# A fitted model's guesses for materials that may not exist

ML-r2SCAN with HSE06 band edges predicts that tellurium replacing antimony in cubic Li2CsSb in Fm-3m, #225 (growth conditions giving the lowest defect formation energy) (remark: further charges may be stable) has a ΔH_f (E_F = E_VBM + E_g/2) of 0.27 eV.